# Neural-network predictions for possibly hypothetical materials (not calculations)

SrAu2P (space group I-4m2) by ML-DFT-r2SCAN -> estimated energy band gap 0.0 eV
amorphous Hf0.8Lu0.2O1.38N0.35 on GaN by ML-r²SCAN with hybrid band edges (remark: a learned potential made the glass; this method failed a lab check) -> band offset CBM(Hf0.8Lu0.2O1.38N0.35) − CBM(GaN) 1.3 eV
Sr3Sc2Ge3O12 garnet by ML-DFT-r2SCAN -> E_form -2.9 eV per atom
bilayer of TiCl2 by ML-r²SCAN+rVV10 (remark: this method failed a lab check) -> separation energy per unit area 0.20 J/m²